Predictions of a model fitted to DFT for possibly hypothetical materials (not simulated directly)

[ML-HSE] hexagonal Ba4O3Se3Sr2 (P63/mcm, #193): high-frequency dielectric constant = 4.38
[ML-r²SCAN] rhombohedral CaMg8Ni3O24W4 (R3m, #160): me* = 4.9 m0
[ML-r²SCAN] cubic Pd7Zn (Fm-3m, #225) (remark: without LO-TO splitting): maximum zone-center phonon frequency (no LO-TO splitting) = 224 cm-1
[ML-r²SCAN] orthorhombic Cd2PbSe4 (Pnma, #62), Cd–Pb antisite pair, charge: 0: close anti-site pair energy = 0.48 eV
[ML-r²SCAN] orthorhombic B3Nb2Si (Cmcm, #63): bulk modulus B0 = 254 GPa
[ML-r2SCAN+rVV10] orthorhombic Hg3HoSb4 (Amm2, #38): formation energy per atom = -0.23 eV atom⁻¹
[ML-r²SCAN] amorphous SiO2–HfO2 dielectric stack incorporating a layer of Mo–Zr–O with cation fractions of 75% Mo and 25% Zr (remark: a learned potential made the glass; this method failed a lab check; the HfO2 is largely crystalline): shift in threshold voltage = -0.212 V
[ML-r²SCAN] monoclinic SiC4N4H10 (C2/c, #15): shear elastic modulus = 5.4 GPa
[ML-r2SCAN+rVV10] amorphous 70.7SnO2-19.8Ga2O3-4.8WO3-4.8SiO2 (mol%) (remark: a learned potential made the glass): formation energy per atom (E_form) = -1.88 eV atom⁻¹
[ML-r²SCAN] amorphous SiO2–HfO2 dielectric stack incorporating a layer of Al–Po–O with cation fractions of 75% Al and 25% Po (remark: a learned potential made the glass; this method failed a lab check; the HfO2 is largely crystalline): shift in threshold voltage = -0.397 V
[ML-r2SCAN+rVV10] interface between Rh (111) and Zr-terminated CaZrO3 (010) (remark: this method failed a lab check): interface separation energy = 1.70 J m-2
[ML-HSE] monoclinic GdO8RbW2 (Pm, #6): predicted Eg = 5.03 eV
[ML-HSE] La6US12 (R-3): predicted Eg = 2.00 eV
[ML-r2SCAN+rVV10 with HSE06 band edges] YF3 (010) covered by ScGe (111) (remark: this method failed a lab check): ΦBn = 3.05 eV
[ML-r²SCAN] (101) tetragonal Ga4InMg2 surface (I4/mmm, #139): E_ads of CO (r2SCAN) = -0.57 eV
[ML-GGA-PBEsol] (12-31) hexagonal AsGe3Ti3 surface (P63/m, #176): surface energy = 1.31 J m-2
[ML-r²SCAN] amorphous HfO2 covered by Zr3Pd (remark: a learned potential made the glass; this method failed a lab check): EWF = 3.51 eV
[ML-r²SCAN] (100) monoclinic AlGeMgY surface (C2/m, #12): surface energy = 0.93 J m-2
[ML-r²SCAN] KY2SbO5 (P21/c): mh = 2.74 m0
[ML-r²SCAN] rhombohedral C2Mn3 (R-3c, #167), V_Mn⁰ defect, Mn-rich: E_f = 2.30 eV
[ML-r2SCAN+rVV10] amorphous 58TeO2-36WO3-6SnO2 (mol%) (remark: a learned potential made the glass): Young's modulus of elasticity = 48.1 GPa
[ML-r²SCAN] (100) tetragonal K4Li4O13S3 surface (I4/m, #87): IP = 5.62 eV
[ML-r²SCAN] rhombohedral Al8F3Sc (R3m, #160): ħω_p = 4.97 eV
[ML-r²SCAN] ScPd/Cd2SeTe (001): interface energy E_int = -0.36 J m-2